Read every value below as a machine-learned estimate of what the stated method would give, not as a calculation or measurement. Some random noise has been added.

With ML-r2SCAN, the relaxed work of separation for Ni(001) on rock salt-type VC(001) with N at a coverage of 0.62 ML between them (remark: not checked against measurements) is 1.2 J/m2.
The predicted impurity-modified work of separation for Cu(001) deposited over Cl at 8.0 atoms per nm² on pseudobrookite-type Ta3N5(110) (remark: this method failed its lab check), using ML-r2SCAN+rVV10, is 0.52 J/m².
Result for the Ca(001)/β-gallia-type Ga2O3(100) boundary decorated with an amount of Mg equivalent to 0.83 ML (remark: this method failed a lab check: a work of adhesion's change between two substrates), ML-r2SCAN+rVV10 level, work of separation after relaxation: 1.5 J/m2.
For a film of Mo(110) on Sr-ended orthorhombic perovskite-type SrZrO3(101) with S impurities at 1.3e15 cm⁻² at the interface (remark: not checked against measurements), the ML-r2SCAN work of adhesion (energy per area to part the interface into relaxed surfaces, leaving the impurity where the energy is lower) is 0.3 J/m2.
The short answer is that the ML-r2SCAN+rVV10 work of adhesion (energy per area to part the interface into relaxed surfaces, leaving the impurity where the energy is lower) for Sb(0001) on V-ended SrVO3(001) (cubic perovskite structure) with N at an areal density of 2.9 nm^-2 where the two meet (remark: this method has passed no lab check, and failed one on pairs that react) is about 1.0 J/m².
ML-r2SCAN predicts the relaxed work of separation (impurity left on the energetically preferred surface) for the interface between RuAl(110) and α-MoB-type WB(112) containing 1.2e15 atoms/cm² of S (remark: not checked against measurements) to be 1.18 J/m².
The ML-r2SCAN+rVV10 value of the relaxed work of separation (cost per unit area of detaching the film, with the impurity on the more favourable face) for Al(001) on HfSi2(111) (C49 structure) with N at 9.2 atoms per nm² trapped beneath the film (remark: this method has passed no lab check, and failed one on pairs that react) is 1.3 J/m².
The ML-r2SCAN film-substrate work of separation (including relaxation, with the impurity remaining on the surface where it is more stable) for a film of Cd(0001) on Mo-ended cubic perovskite-type SrMoO3(001) with Cl at 13.8 atoms per nm² at the interface (remark: not checked against measurements) is 0.4 J/m2.
For the film-substrate work of separation (including relaxation, with the impurity remaining on the surface where it is more stable) of the Al3Sc(111)/rutile-type IrO2(100) stack with H at a coverage of 0.55 ML between the layers (remark: not checked against measurements), ML-r2SCAN yields about 4.3 J/m2.
Within ML-r2SCAN, the relaxed interfacial work of separation for Cu(001) on ZrC(110) (rock salt structure) with a sheet density of 1.0e15 B atoms per cm² trapped beneath the film (remark: not checked against measurements) comes to 2.14 J/m2.
Our ML-r2SCAN estimate of the interfacial work of separation for the Cu(111)/HfO2(111) (baddeleyite structure) interface with 1.2e15 H atoms per square centimetre (remark: not checked against measurements) is about 0.24 J/m2.
In ML-r2SCAN, the film-substrate work of separation (including relaxation, with the impurity remaining on the surface where it is more stable) associated with the Au(111)/Ti-ended TiB2(0001) (aluminium diboride structure) boundary decorated with an amount of Si equivalent to 3/4 ML (remark: not checked against measurements) is 2.40 J/m2.
In ML-r2SCAN, the work of adhesion (energy per area to part the interface into relaxed surfaces, leaving the impurity where the energy is lower) associated with Ag(111) on W5Si3-type Mo5Si3(101) with 1.1e15 H atoms per square centimetre trapped beneath the film (remark: not checked against measurements) is 1.11 J/m².
The ML-r2SCAN data give the relaxed interfacial work of separation for the interface between Sr(111) and anti-CdI2-type Ta2C(01-11) containing 9.3 atoms of P per square nanometre (remark: not checked against measurements) as about 1.86 J/m2.
